| Formula | Theory | Remark | Threshold-voltage change (ΔVTH) [V] |
|---|---|---|---|
| (Ta,Lu)Ox-inserted amorphous SiO2/HfO2 (inserted cations: 50% Ta, 50% Lu) | ML-r2SCAN | a learned potential made the glass; this method failed a lab check; the HfO2 is largely crystalline | -0.08 |
| (In,Ba)Ox-inserted amorphous SiO2/HfO2 (inserted cations: 75% In, 25% Ba) | ML-r2SCAN | a learned potential made the glass; this method failed a lab check; the HfO2 is largely crystalline | -0.60 |
| (Sr,W)Ox-inserted amorphous SiO2/HfO2 (inserted cations: 75% Sr, 25% W) | ML-r2SCAN | a learned potential made the glass; this method failed a lab check; the HfO2 is largely crystalline | -0.91 |
| amorphous SiO2/HfO2 with an oxide layer of 50% Ba and 50% Ta, at 10.9×10¹⁴ cations/cm² | ML-r2SCAN | a learned potential made the glass; this method failed a lab check; the HfO2 is largely crystalline | -0.78 |